BaZr0.75Ti0.25O3–NaSbO3 heterointerface grown on PbSnO3(001); an ML model of a dielectric-dependent hybrid+SOC (remark: this method failed a lab check); valence-band offset (BaZr0.75Ti0.25O3 minus NaSbO3) 0.17 eV
Ba0.5Sr0.5HfO3/Ba0.5Pb0.5SnO3 on PbZrO3(001); an ML model of a dielectric-dependent hybrid+SOC (remark: this method failed a lab check); valence-band offset (Ba0.5Sr0.5HfO3 minus Ba0.5Pb0.5SnO3) -0.34 eV
Sr0.5Pb0.5HfO3–PbSn0.5Ti0.5O3 heterointerface grown on KTaO3(001); an ML model of a dielectric-dependent hybrid+SOC (remark: this method failed a lab check); valence-band offset (Sr0.5Pb0.5HfO3 minus PbSn0.5Ti0.5O3) 0.01 eV
KTaO3/PbSn0.5Ti0.5O3 on PrScO3(001); an ML model of a dielectric-dependent hybrid+SOC (remark: this method failed a lab check); valence-band offset (KTaO3 minus PbSn0.5Ti0.5O3) -0.80 eV
β-Ga2O3–β-(In0.25Ga0.75)2O3 heterointerface grown on β-Al0.75In0.5Ga0.75O3(010); an ML model of a dielectric-dependent hybrid+SOC (remark: this method failed a lab check); valence-band offset (β-Ga2O3 minus β-In0.5Ga1.5O3) 0.01 eV
NaTaO3/LaGaO3 on K0.5Na0.5Ta0.5Nb0.5O3(001); an ML model of a dielectric-dependent hybrid+SOC (remark: this method failed a lab check); valence-band offset (NaTaO3 minus LaGaO3) -0.13 eV
SrHf0.25Sn0.75O3–LaScO3 heterointerface grown on KNbO3(001); an ML model of a dielectric-dependent hybrid+SOC (remark: this method failed a lab check); valence-band offset (SrHf0.25Sn0.75O3 minus LaScO3) -0.73 eV
SrHfO3–BaSnO3 heterointerface grown on PrScO3(001); an ML model of a dielectric-dependent hybrid+SOC (remark: this method failed a lab check); valence-band offset (SrHfO3 minus BaSnO3) 0.14 eV
BaTiO3/SrZr0.5Hf0.5O3 on Ba0.5Sr0.5ZrO3(001); an ML model of a dielectric-dependent hybrid+SOC (remark: this method failed a lab check); valence-band offset (BaTiO3 minus SrZr0.5Hf0.5O3) 0.93 eV
PbSnO3–BaTiO3 heterointerface grown on Ca0.5Pb0.5Zr0.5Hf0.5O3(001); an ML model of a dielectric-dependent hybrid+SOC (remark: this method failed a lab check); valence-band offset (PbSnO3 minus BaTiO3) 0.21 eV
SrSn0.25Ti0.75O3–BiAl0.5Lu0.5O3 heterointerface grown on SrTiO3(001); an ML model of a dielectric-dependent hybrid+SOC (remark: this method failed a lab check); valence-band offset (SrSn0.25Ti0.75O3 minus BiAl0.5Lu0.5O3) -0.75 eV
β-(Al0.375Ga0.625)2O3–β-(In0.125Ga0.875)2O3 heterointerface grown on β-Al0.25Ga1.75O3(010); an ML model of a dielectric-dependent hybrid+SOC (remark: this method failed a lab check); valence-band offset (β-Al0.75Ga1.25O3 minus β-In0.25Ga1.75O3) 0.04 eV